Rough figures, taken from calculations and perturbed at random

monoclinic ZrO2, nearest-neighbour pair of substitutional La on the Zr site and Mg substituting for Zr by approximate HSE06 (remark: the host may rearrange around La_Zr–Mg_Zr(-1)) → binding energy of the pair in charge state -1 0.71 eV